Estimates for ideal, clean interfaces

| Compound | Functional | Separation work [J/m2] |
|---|---|---|
| Fd-3m ZnAl2S4(111) on Pnma Ca2GeO4(101) | ML-predicted r2SCAN+rVV10 | 2 |